## Fm-3m SrCl₂(111)/C2/m AlNbO₄(001) stack
ML-r2SCAN+rVV10 with HSE06 band edges results
conduction band discontinuity ΔE_c (positive if higher in SrCl₂): 1.93 eV

## Fd-3m Si(111)/Pmn2₁ Te₂SO₇(110) stack
ML-r2SCAN+rVV10 with HSE06 band edges results
conduction band discontinuity ΔE_c (positive if higher in Si): -1.42 eV

## P6₃mc CdS(10-10)/Pnma Cs₂S(101) stack
ML-r2SCAN+rVV10 with HSE06 band edges results
conduction band discontinuity ΔE_c (positive if higher in CdS): -1.88 eV

## Fdd2 Sr₃P₄(110)/F-43m InP(111)B stack
ML-r2SCAN+rVV10 with HSE06 band edges results
conduction band discontinuity ΔE_c (positive if higher in Sr₃P₄): 0.17 eV

## P63/mmc Na3Sb(0001) on Fd-3m Ge(110), fit 3
ML-r2SCAN+rVV10 with HSE06 band edges results
conduction band discontinuity ΔE_c (positive if higher in Na₃Sb): -0.39 eV

## Pa-3 ZnSe₂(100)/P-3m1 Ge₂Sb₂Te₅(0001) stack
ML-r2SCAN+rVV10 with HSE06 band edges results
conduction band discontinuity ΔE_c (positive if higher in ZnSe₂): 0.78 eV

## R-3m KErS2(10-11) on P63/mmc MoTe2(0001), fit 2
ML-r2SCAN+rVV10 with HSE06 band edges results
remark: 4f levels left out
conduction band discontinuity ΔE_c (positive if higher in KErS₂): 1.53 eV

## Pnma Ca₂Ge(100)/Fd-3m ZnCr₂O₄(100) stack
ML-r2SCAN+rVV10 with HSE06 band edges results
conduction band discontinuity ΔE_c (positive if higher in Ca₂Ge): -1.06 eV

## Fm-3m AgCl(100)/Pnma Cd₂GeAs₄(100) stack
ML-r2SCAN+rVV10 with HSE06 band edges results
conduction band discontinuity ΔE_c (positive if higher in AgCl): 0.38 eV

## P-3m1 SnS₂(0001)/I4₁/amd GdVO₄(100) stack
ML-r2SCAN+rVV10 with HSE06 band edges results
remark: 4f levels left out
conduction band discontinuity ΔE_c (positive if higher in SnS₂): -0.98 eV

## P6₃/mmc Sc₂O₂S(0001)/P4₂/mnm MgSb₂O₆(100) stack
ML-r2SCAN+rVV10 with HSE06 band edges results
conduction band discontinuity ΔE_c (positive if higher in Sc₂O₂S): 2.37 eV

## I4/mmm La₂O₂Te(103)/P-3m1 La₂O₃(01-11) stack, coincidence cell 2
ML-r2SCAN+rVV10 with HSE06 band edges results
conduction band discontinuity ΔE_c (positive if higher in La₂O₂Te): -0.43 eV

## R-3m Bi₂Te₂Se(0001)/C2/c Y₂SiO₅(11-1) stack
ML-r2SCAN+rVV10 with HSE06 band edges results
conduction band discontinuity ΔE_c (positive if higher in Bi₂Te₂Se): -4.37 eV

## P-4m2 HgCdTe2(001) [zincblende (100)] on I4/mcm RbN3(101), fit 2
ML-r2SCAN+rVV10 with HSE06 band edges results
conduction band discontinuity ΔE_c (positive if higher in HgCdTe₂): -3.40 eV

## P4/nmm PbBrF(001)/I-42m Cu₂HgGeS₄(110) stack
ML-r2SCAN+rVV10 with HSE06 band edges results
conduction band discontinuity ΔE_c (positive if higher in PbBrF): 0.48 eV

## P4₂/mnm Bi₂MgO₆(101)/F-43m AlSb(110) stack
ML-r2SCAN+rVV10 with HSE06 band edges results
conduction band discontinuity ΔE_c (positive if higher in Bi₂MgO₆): -2.04 eV

## R3m MoS2(0001) on Pmmn CrSBr(001)
ML-r2SCAN+rVV10 with HSE06 band edges results
conduction band discontinuity ΔE_c (positive if higher in MoS₂): 0.76 eV

## I23 Bi₁₂SiO₂₀(100)/Pnma BaCeO₃(001) stack
ML-r2SCAN+rVV10 with HSE06 band edges results
conduction band discontinuity ΔE_c (positive if higher in Bi₁₂SiO₂₀): -0.45 eV

## R-3m MgAl₂Se₄(0001)/R-3m Bi₂GeTe₄(0001) stack
ML-r2SCAN+rVV10 with HSE06 band edges results
conduction band discontinuity ΔE_c (positive if higher in MgAl₂Se₄): 1.37 eV

## P2₁/m Bi₂In₄S₉(101)/Fd-3m Si(100) stack, coincidence cell 4
ML-r2SCAN+rVV10 with HSE06 band edges results
conduction band discontinuity ΔE_c (positive if higher in Bi₂In₄S₉): -0.01 eV

## I4₁/amd ZrSiO₄(100)/C2/c ZnSiO₃(100) stack
ML-r2SCAN+rVV10 with HSE06 band edges results
conduction band discontinuity ΔE_c (positive if higher in ZrSiO₄): 0.51 eV

## Fm-3m RbI(100)/Pna2₁ BiInO₃(100) stack
ML-r2SCAN+rVV10 with HSE06 band edges results
conduction band discontinuity ΔE_c (positive if higher in RbI): 0.88 eV

## I4₁/amd TiO₂(112)/F-43m InP(100) stack
ML-r2SCAN+rVV10 with HSE06 band edges results
conduction band discontinuity ΔE_c (positive if higher in TiO₂): -0.61 eV

## P4₂/mcm AgTaF₆(001)/Pca2₁ ZrO₂(100) stack
ML-r2SCAN+rVV10 with HSE06 band edges results
conduction band discontinuity ΔE_c (positive if higher in AgTaF₆): -0.60 eV

## P6₃mc ZnO(11-20)/Fm-3m NaBr(100) stack
ML-r2SCAN+rVV10 with HSE06 band edges results
conduction band discontinuity ΔE_c (positive if higher in ZnO): -2.40 eV

## F-43m SiGe(110)/P4/nmm NdSF(001) stack
ML-r2SCAN+rVV10 with HSE06 band edges results
remark: 4f levels left out
conduction band discontinuity ΔE_c (positive if higher in SiGe): 1.02 eV

## P4₂/nmc ZrO₂(100)/I-42d AgAlSe₂(101) stack
ML-r2SCAN+rVV10 with HSE06 band edges results
conduction band discontinuity ΔE_c (positive if higher in ZrO₂): 0.65 eV

## I4/mcm Ba₃SiO₅(112)/Fdd2 Sr₃P₄(100) stack
ML-r2SCAN+rVV10 with HSE06 band edges results
conduction band discontinuity ΔE_c (positive if higher in Ba₃SiO₅): 2.24 eV

## F-43m TmNiSb(110)/Pm-3m LaAlO₃(110) stack
ML-r2SCAN+rVV10 with HSE06 band edges results
remark: 4f levels left out
conduction band discontinuity ΔE_c (positive if higher in TmNiSb): -0.48 eV

## P6₃/mmc YSF(10-10)/Pm-3m CsAu(110) stack
ML-r2SCAN+rVV10 with HSE06 band edges results
conduction band discontinuity ΔE_c (positive if higher in YSF): 0.40 eV

## Amm2 BaTiO3(100) on Pnma Bi2S3(100)
ML-r2SCAN+rVV10 with HSE06 band edges results
conduction band discontinuity ΔE_c (positive if higher in BaTiO₃): 0.49 eV

## I-42d ZnSnSb₂(101)/I-42d ZnSnAs₂(110) stack
ML-r2SCAN+rVV10 with HSE06 band edges results
conduction band discontinuity ΔE_c (positive if higher in ZnSnSb₂): 0.16 eV